Machine-learning estimates for real and hypothetical materials:

When Rb2KHg2Cl7 (space group R3c) is calculated with ML-r2SCAN+rVV10, the hole mass is 1.12 m_e.
When Cl on O's site in BaPdTeO6 (space group P312) is calculated with ML-r2SCAN with HSE06 band edges (remark: further charges may be stable), the transition level above valence band (+1/0) is 1.95 eV.
When Ge24Hf37S32Te7 glass is calculated with ML-r2SCAN+rVV10 (remark: a learned potential made the glass), the formation energy is -0.98 eV/atom.
We ran ML-DD-RSH-CAM on Te vacancy in Ge5Te4Se (space group Imm2) (remark: further charges may be stable) and found that its transition level above valence band (0/-1) is 0.00 eV.
We ran ML-HSE06 on the (001) surface of K4Ru2OBr10 (space group I4/mmm) (from the bulk band edges) and found that its ionization energy is 6.06 eV.
We ran ML-HSE06 with spin–orbit coupling on In0.1875Ga0.8125As0.5625P0.4375/Al0.0625Ga0.9375As0.75P0.25 on GaAs(001) (remark: this method failed a lab check) and found that its hole barrier from the first layer into the second is -0.06 eV.
We ran ML-r2SCAN with HSE06 band edges on a H interstitial defect in Er2Al2MoW2O15 (space group P-1) (remark: further charges may be stable; 4f levels left out) and found that its transition level above valence band (+1/0) is 3.27 eV.
We ran ML-r2SCAN on YC2/GaP(001) and found that its interface energy is -0.25 J/m².
We ran ML-r2SCAN+rVV10 on Gd3NbO7(010) (Cmcm) grown on ZrSe2(0001) (P-3m1) (remark: this method failed a lab check) and found that its work of separation is 0.59 J/m².
We ran an ML model of an optimally tuned hybrid with spin-orbit coupling on Y3Lu3SbAu9O24 (space group P3121) and found that its predicted band gap is 3.17 eV.
We ran ML-r2SCAN+U on Ba2MnTaO6 (space group P42/m) (absolute temperature 300 K) and found that its isotopically pure lattice thermal conductivity is 5.4 W/(m K).
When HfSiO4(100) (I41/amd) grown on Si(110) (Fd-3m) is calculated with ML-r2SCAN+rVV10 (remark: this method failed a lab check), the work of separation is 1.27 J/m².
We ran ML-r2SCAN with HSE06 band edges on NiZn/AlN(0001) (remark: this method failed a lab check) and found that its electron barrier is 2.56 eV.
When CuAu(101) on a SiC(10−10) (4H type) substrate is calculated with ML-r2SCAN+rVV10 with HSE06 band edges, the electron barrier is 1.83 eV.
We ran ML-RPBE on a ReB(100) slab (space group Pnma) and found that its adsorption energy of N by RPBE is -0.86 eV.
We ran ML-r2SCAN on a solid solution of boron in titanium at a temperature of 500 K and found that its free energy of segregation to grain boundaries is -0.42 eV.
When Ca3SnPo3 (space group P21/c) is calculated with ML-DD-r2SCANH with spin-orbit coupling, the predicted band gap is 0.88 eV.
When amorphous Hf81Al11Zr8 oxide is calculated with ML-r2SCAN+rVV10 (remark: a learned potential made the glass), the formation energy is -3.68 eV/atom.
When Mn7V4CuAg4P8 (space group P3m1) is calculated with ML-r2SCAN, the predicted band gap is 0.00 eV.
We ran ML-r2SCAN+rVV10 with HSE06 band edges on KNiF3(110) (Pm-3m) deposited on Lu2O3(100) (Ia-3) and found that its valence offset (film less substrate) is -1.51 eV.
We ran ML-r2SCAN on Li26YAu27 (space group Pm-3m) and found that its predicted band gap is 0.00 eV.
We ran ML-r2SCAN on an AlIrO3(10-10) slab (space group P63/mmc) and found that its surface energy is 1.96 J/m2.
When a C19H17NS(011) slab (space group P-1) (from the bulk band edges) is calculated with ML-r2SCAN, the ionization energy is 5.09 eV.
When 1L-MoSSe (S side down) supported on Cu3Au(111) is calculated with ML-r2SCAN+rVV10 with HSE06 band edges (remark: this method failed a lab check), the electron barrier is 0.39 eV.
We ran ML-r2SCAN with HSE06 band edges on Ti incorporated on the Mo sublattice in MgMoO4 (space group C2/m) (remark: further charges may be stable) and found that its transition level above valence band (0/-1) is 2.27 eV.
We ran ML-r2SCAN+rVV10 on Im-3m Na(110) on P21/c La2SiO5(10-1) (remark: this method failed a lab check) and found that its work of separation is 0.59 J/m².
We ran ML-r2SCAN+rVV10 and HSE06 on C4H4Al2Br6N2 (space group P21/c) and found that its static dielectric constant is 4.20.
When Hf0.8Y0.2O1.9 glass is calculated with ML-r2SCAN+rVV10 (remark: a learned potential made the glass), the formation energy is -3.77 eV/atom.
We ran ML-r2SCAN on a BaSn3Mg3(120) slab (space group Pmmn) and found that its work function is 3.63 eV.
We ran ML-r2SCAN+rVV10 on La3Pt3Sb4 (space group I-43d) and found that its plasma frequency is 2.03 eV.
When an Al5Sb3Te3Au2S2(10-1) slab (space group Cm) is calculated with ML-r2SCAN+rVV10, the surface energy is 0.53 J/m2.
When a crystalline W3Ta gate electrode on a-HfO2 is calculated with ML-r2SCAN (remark: a learned potential made the glass), the unrelaxed work of separation is 3.26 J/m².